LaMn3Ga4As2Ru2 (I4/mmm)
functional: ML-r2SCAN meta-GGA
reflectance (650 nm): 51 %